Estimates for ideal, clean interfaces

Compound  Method  Remark  W_sep [J/m²]
R3m NiS(11-20) on Fm-3m K2Te(111)  surrogate r2SCAN+rVV10  this method failed a lab check: work of separation  0.41
Pm-3m Pd3Sn(110) on Fm-3m RbF(100)  surrogate r2SCAN+rVV10  this method failed a lab check: work of separation  0.65
interface between K(110) and S-terminated Ti2SC(0001)  surrogate r2SCAN+rVV10  this method has passed no lab check, and failed one on pairs that react  1.47
P21/c Co2Al9(001) on P63/mmc Tc(10-10)  surrogate r2SCAN+rVV10  -  4.31
trigonal Ti2O(01-11)/β-Ta2N(11-2-1) interface  surrogate r2SCAN+rVV10  -  4.62
interface between Na(110) and rutile-structured TiO2(100)  surrogate r2SCAN+rVV10  this method failed a lab check: a work of adhesion's change between two substrates  1.15
interface between Al(001) and ZnGa2O4(001)  surrogate r2SCAN+rVV10  this method failed a lab check: a work of adhesion's change between two substrates  1.46
cubic YPt3(100)/cubic Ge(100) interface  surrogate r2SCAN+rVV10  this method failed a lab check: work of separation  4.21
interface between TiAl(101) and BaO(001)  surrogate r2SCAN+rVV10  this method failed a lab check: a work of adhesion's change between two substrates  1.12
hexagonal Cd(10-10)/monoclinic V2Se9(110) interface  surrogate r2SCAN+rVV10  this method failed a lab check: work of separation  0.86
Al3Sc(111) on LaOCl(001) (matlockite structure)  surrogate r2SCAN+rVV10  this method failed a lab check: a work of adhesion's change between two substrates  0.37
trigonal Ag2F(10-10)/orthorhombic Co2Si(101) interface  surrogate r2SCAN+rVV10  -  2.35
hexagonal NbB2(10-11)/tetragonal Ca4Sb2O(001) interface  surrogate r2SCAN+rVV10  this method failed a lab check: work of separation  1.12
monoclinic Ni3Sn4(100)/rhombohedral CaCN2(11-20) interface  surrogate r2SCAN+rVV10  this method failed a lab check: work of separation  1.1
bcc Mo(110)/monoclinic As2Se3(010) interface  surrogate r2SCAN+rVV10  this method failed a lab check: work of separation  2.5
tetragonal TaP(103)/orthorhombic SrZnO2(100) interface  surrogate r2SCAN+rVV10  this method failed a lab check: work of separation  1.11